LaScO₃/PbTi₀.₅Hf₀.₅O₃ heterostructure on BaSnO₃(001)
functional: an ML model of a dielectric-dependent hybrid with spin–orbit coupling
remark: this method failed a lab check
electron barrier from the first layer into the second: -1.9 eV

KSb₀.₂₅Ta₀.₇₅O₃/Bi₀.₅La₀.₅YO₃ heterostructure on SrTiO₃(001)
functional: an ML model of a dielectric-dependent hybrid with spin–orbit coupling
remark: this method failed a lab check
electron barrier from the first layer into the second: 1.1 eV

NaSbO₃/BaSnO₃ heterostructure on NdGaO₃(001)
functional: an ML model of a dielectric-dependent hybrid with spin–orbit coupling
remark: this method failed a lab check
electron barrier from the first layer into the second: 0.6 eV

SrHfO₃/Pb₀.₅Ca₀.₅ZrO₃ heterostructure on LaScO₃(001)
functional: an ML model of a dielectric-dependent hybrid with spin–orbit coupling
remark: this method failed a lab check
electron barrier from the first layer into the second: -0.5 eV

Na₀.₅K₀.₅TaO₃/CaSnO₃ heterostructure on SrZr₀.₇₅Sn₀.₂₅O₃(001)
functional: an ML model of a dielectric-dependent hybrid with spin–orbit coupling
remark: this method failed a lab check
electron barrier from the first layer into the second: 0.1 eV

β-Al1.25In0.5Ga0.25O3/β-Al0.75Ga1.25O3 on β-Al1.25Ga0.75O3(−201)
functional: an ML model of a dielectric-dependent hybrid with spin–orbit coupling
remark: this method failed a lab check
electron barrier from the first layer into the second: 0.1 eV

BaZr0.25Ti0.75O3/BaZrO3 on Ba0.5Pb0.5SnO3(001)
functional: an ML model of a dielectric-dependent hybrid with spin–orbit coupling
remark: this method failed a lab check
electron barrier from the first layer into the second: 1.5 eV

SrHf0.5Ti0.5O3/La0.5Bi0.5Al0.25Sc0.75O3 on NdScO3(001)
functional: an ML model of a dielectric-dependent hybrid with spin–orbit coupling
remark: this method failed a lab check
electron barrier from the first layer into the second: -0.1 eV

SrTiTe3/AgTa0.75Nb0.25O3 on GdScO3(001)
functional: an ML model of a dielectric-dependent hybrid with spin–orbit coupling
remark: this method failed a lab check
electron barrier from the first layer into the second: -0.3 eV

KTaO₃/PbHfO₃ heterostructure on NaTa₀.₂₅Nb₀.₇₅O₃(001)
functional: an ML model of a dielectric-dependent hybrid with spin–orbit coupling
remark: this method failed a lab check
electron barrier from the first layer into the second: 0.2 eV

NaSbO3/CaTiO3 on SrSn0.5Ti0.5O3(001)
functional: an ML model of a dielectric-dependent hybrid with spin–orbit coupling
remark: this method failed a lab check
electron barrier from the first layer into the second: 1.5 eV

SrZrO3/La0.5Y0.5ScO3 on Ca0.5Pb0.5SnO3(001)
functional: an ML model of a dielectric-dependent hybrid with spin–orbit coupling
remark: this method failed a lab check
electron barrier from the first layer into the second: 0.9 eV